Please note that all values here are machine-learned estimates of the indicated method's results, not actual calculations or measurements. Some random noise has been added.

System: Pd(001) on corundum-type Al2O3(11-20) with 4.2 atoms of C per square nanometre between them (remark: this method failed a lab check: a work of adhesion's change between two substrates); functional: ML-r2SCAN+rVV10; separation energy per unit area (after relaxation, impurity kept on the side that minimizes the energy): about 0.7 J/m².
The ML-HSE06 prediction for the defect-defect binding energy of a single N interstitial immediately neighbouring interstitial Sc in crystalline InGaZnO4, with Ga and Zn ordered in rows (remark: all defects neutral) is 3.09 eV.
Result for the B3BiV cluster in germanium, ML-HSE06 level, total neutral-cluster binding energy: 2.2 eV.
What does ML-r2SCAN give for the dopant segregation energy (best interface site relative to the semiconductor interior, negative if the interface is preferred) of an interface between Hf5Ge3 and SiGe(001) containing Be on a host lattice site (remark: an idealized interface)? about -1.4 eV.
The ML-r2SCAN interfacial work of separation (both surfaces relaxed, impurity retained by the one that binds it more strongly) for a layer of Ru(0001) on a substrate of RuO2(110) (rutile structure) with 0.30 ML of Mn sandwiched between them (remark: not checked against measurements) is 3.19 J/m2.
Within the ML-HSE06 approximation, the capture energy (drop in energy on adding one neutral interstitial to the neutral cluster) for an extra Nb atom between lattice sites attached to a complex of one vacancy and four Mg on adjoining lattice sites in Ge takes the value 2.3 eV.
For the dopant segregation energy for one Ge atom in place of a host Si atom at the boundary between Si(001) and a film of TaAl3 (relaxed from COD 4312726) (remark: an idealized interface), the ML-r2SCAN value is 0.17 eV.
Evaluating the interstitial binding energy (relative to the existing neutral cluster and a distant neutral interstitial, positive if bound) for the complex formed when interstitial Li joins the vacancy-dopant cluster Be3V in Si with ML-HSE06 gives about 1.87 eV.
The ML-HSE06 number for the pairing energy (isolated neutral defects minus neutral pair, positive if bound) of bulk 2H-WSe2 containing the Li_i defect and a single As atom replacing W as nearest neighbours is 1.6 eV.
For Si on the O sublattice and Co at a site normally held by Sn on neighbouring sites in rutile SnO2, we find the ML-HSE06 neutral binding energy (referenced to the two isolated neutral defects, positive if pairing is favoured) to be about 1.9 eV.
The short answer is that the ML-r2SCAN+rVV10 interfacial work of separation for La(111) on MnP-type PdSi(011) with a sheet density of 3.4e14 Mg atoms per cm² between them (remark: this method has passed no lab check, and failed one on pairs that react) is 3.0 J/m2.
In the ML-r2SCAN description of a single Au interstitial at the interface that SiGe(001) forms with LaSi (remark: an idealized interface), the dopant segregation energy (positive if the dopant prefers the semiconductor interior to every interface site) is about -3.0 eV.
We report the ML-r2SCAN solute segregation energy (energy with the dopant at its preferred interface site less that with it in the semiconductor) for an interface between Sn and Si(110) containing substitutional B on the Si site (remark: an idealized interface) as about -0.50 eV.
We report the ML-r2SCAN dopant segregation energy for a single Zn atom replacing Si at the boundary between Si(110) and a film of Mo (bcc) (remark: an idealized interface) as about -1.78 eV.
With ML-HSE06, the binding energy for the 1NN complex of the Zn interstitial with one Pt atom in place of a host C atom in diamond (remark: all defects neutral) is 3.55 eV.
In the case of a vacant site bordered by two Al in substitutional positions in Ge (Fd-3m) after capturing an extra Mn atom between lattice sites, the trap binding energy (last interstitial only, all species neutral, positive if trapped) from ML-HSE06 is 2.8 eV.
